Compound; Symmetry; Method; Result
KRbB2O4; No. 148; ML-r²SCAN+rVV10; elastic modulus 39.5 GPa
La2HoGe3F21; No. 176; ML-r²SCAN shifted to the HSE06 gap; photon energy at which the direct absorption coefficient reaches 1 μm⁻¹ 9.06 eV